Machine-learning estimates, not calculations

Q: What does surrogate r²SCAN+rVV10 give for Al(111) on rock salt-structured VC(001) (remark: this method has passed no lab check, and failed one on pairs that react)?
A: The ideal work of separation (W_sep) is 1.79 J m-2.

Q: What does surrogate r²SCAN+rVV10 give for the cubic FeSi(110)/cubic BP(110) interface?
A: The separation work is 3.07 J m-2.

Q: What does surrogate r²SCAN+rVV10 give for the tetragonal TaP(103)/orthorhombic Nb2B3(010) interface?
A: The separation work is 4.27 J m-2.

Q: What does surrogate r²SCAN+rVV10 give for the cubic SrMg(100)/tetragonal Cu2ZnSiTe4(001) interface (remark: this method failed a lab check: work of separation)?
A: The separation work is 1.88 J m-2.